Approximate values from a learned model (not simulated directly):

We ran ML-r²SCAN+rVV10 on Sb8Te in C2/m and found that its reflectivity at the dip is 80.0 %.